Estimated by a model fitted to DFT

compound & symmetry & case & method & result \\
\hline
monoclinic HfO2 & P21/c & Na on Hf's site next to Ta on Hf's site & ML-HSE06 & binding energy E_b (positive if bound) for (Na_{Hf}–Ta_{Hf}) (q = 0) from Na_{Hf} (q = -1) + Ta_{Hf} (q = +1) 0.4 eV \\
4H-silicon carbide & - & Al_{C}-Co_{i} pair & ML-predicted HSE06 & binding energy E_b (positive if bound) for (Al_{C}–Co_{i}) (q = +1) from Al_{C} (q = 0) + Co_{i} (q = +1) 1.16 eV \\
alpha-gallium nitride & - & S_{N}-Ti_{Ga} pair & ML-predicted HSE06 & binding energy E_b (positive if bound) for (S_{N}–Ti_{Ga}) (q = +1) from S_{N} (q = +1) + Ti_{Ga} (q = 0) 0.29 eV \\